| Formula | Functional | Remark | Work of interfacial separation [J/m²] |
|---|---|---|---|
| Nb<sub>2</sub>AlC (0001) on a MgAl<sub>2</sub>Se<sub>4</sub> (0001) substrate | ML-r²SCAN+rVV10 | this method failed a lab check | 1.22 |